Estimates for ideal, clean interfaces

[ML-predicted r2SCAN+rVV10] Nb5Ge3(110) [I4/mcm] on a Cu2GeS3(010) [Cc] substrate (remark: this method failed a lab check: work of separation): work of separation = 2.85 J/m²
[ML-predicted r2SCAN+rVV10] ZrTe3(10-1) [P2_1/m] on a CuSbS2(001) [Pnma] substrate (remark: this method failed a lab check: work of separation): work of separation = 0.41 J/m²
[ML-predicted r2SCAN+rVV10] Rb2PbCl6(110) [Fm-3m] on a RuIn3(101) [P4_2/mnm] substrate: work of separation = 1.4 J/m²
[ML-predicted r2SCAN+rVV10] InBi(001) [P4/nmm] on a SrMnO3(100) [Pm-3m] substrate (remark: this method failed a lab check: work of separation): work of separation = 1.06 J/m²
[ML-predicted r2SCAN+rVV10] Sr3SnO(100) [Pm-3m] on a MgTe2(100) [Pa-3] substrate (remark: this method failed a lab check: work of separation): work of separation = 2.04 J/m²
[ML-predicted r2SCAN+rVV10] ThIr5(11-21) [P6/mmm] on a Cs(110) [Im-3m] substrate: work of separation = 1.29 J/m²
[ML-predicted r2SCAN+rVV10] AlNbO4(110) [C2/m] on a Zn2V2O7(021) [C2/m] substrate: work of separation = 1.17 J/m²
[ML-predicted r2SCAN+rVV10] K3Bi(10-10) [P6_3/mmc] on an AgInSe2(103) [I-42d] substrate: work of separation = 0.79 J/m²
[ML-predicted r2SCAN+rVV10] Pm-3m NbO(100) on Im-3m Cs(100): work of separation = 1.29 J/m²
[ML-predicted r2SCAN+rVV10] YPd3(100) [Pm-3m] on a KCl(100) [Fm-3m] substrate (remark: this method failed a lab check: work of separation): work of separation = 0.45 J/m²
[ML-predicted r2SCAN+rVV10] PbBr2(100) [Pnma] on a MgTi2O5(001) [Cmcm] substrate: work of separation = 0.34 J/m²
[ML-predicted r2SCAN+rVV10] Er(0001) [P6_3/mmc] on a PtSi(100) [Pnma] substrate: work of separation = 4.07 J/m²